According to ML-r²SCAN, Al9Rh2Y (space group I4_1/amd) has a lowest plasmon energy ħω_pl of 17 eV.